# Surrogate-model predictions for materials that may not exist (not calculations)

formula & symmetry & method & direction-averaged phonon thermal conductivity of the isotopically pure crystal at room temperature from the Boltzmann transport equation with r2SCAN [W/m·K] \\
\hline
MnGa2Se2S2 & P1 & ML-r2SCAN & 8.2 \\
K2PdO2 & Immm & ML-r2SCAN & 8.1 \\